ML-r2SCAN gives the dilute limit of Li doping in elemental silver a heat of solution from its element of -0.28 eV. ML-r2SCAN+rVV10 predicts that RuAl(110) on LiNbO3(11−20) (lithium niobate structure) (remark: this method failed a lab check) has a work of separation of 1.48 J/m². ML-r2SCAN gives Ta$_{3}$Mo [Fm-3m, #225] a mean linear thermal expansion at 300 K of 6.2 ppm/K. ML-r2SCAN+rVV10 gives a-Si$_{33.5}$Lu$_{7.4}$O$_{21.3}$N$_{37.8}$ (remark: a learned potential made the glass) a density of 4.09 g/cm³.